The B_Ba defect in BBO (BaB2O4) (Imma, orthorhombic) (growth conditions most conducive to defect formation) was studied in ML-r2SCAN with HSE06 band edges (remark: further charges may be stable), where its defect formation energy at mid-gap equals 3.32 eV.

CdInGaZrN4 (P-1, triclinic) was studied in ML-r2SCANh, where its static k value equals 13.4.

CaZnCuF6 (P42nm, tetragonal) (T = 300 K) was studied in ML-r2SCAN+U, where its isotope-pure lattice thermal conductivity (LTC) equals 2.53 W m⁻¹ K⁻¹.

amorphous Co39Ge38Ti23 oxide was studied in ML-DFT-r2SCAN (remark: a learned potential made the glass), where its ε(0) equals 12.2.